These calculated values have been blurred a little, so none is exact.

Turning to a nearest-neighbor V_O–W_Hf pair in monoclinic HfO2 (P21/c, monoclinic), the approximate hybrid DFT (HSE06) (+2/+3) level's depth below the conduction band minimum amounts to about 2.34 eV.
For diffusion of the Cu_Ru-V_Ru complex in hcp Ru (P63/mmc, hexagonal), we find the approximate DFT (r2SCAN) monovacancy formation energy to be 3.2 eV.
We consider a nearest-neighbor V_O–Sr_Hf pair in HfZrO4 (hafnium zirconium oxide) (Pc, monoclinic, an ordered alloy), for which the approximate DFT (r2SCAN) acceptor ionization energy (−1/0) is about 4.18 eV.
Checked the approximate hybrid DFT (HSE06) segregation energy from bulk GaSb for Se_Sb at the InAs/GaSb(001) interface (1.33×10¹⁴ per cm²) and got about -0.21 eV.
Evaluating the segregation energy per point defect for a Σ13(320) grain boundary in Ir with Cl for its roomy atom with approximate r2SCAN (Ansatz, on a learned potential's structure, mesh ang: 24, spin orbit: True) gives -3.07 eV.
We consider O_N at the Al0.25Ga0.75N/GaN(0001) interface (2.85×10¹⁴ per cm²), for which the approximate DFT (r2SCAN) segregation energy from bulk GaN is about 0.1 eV.
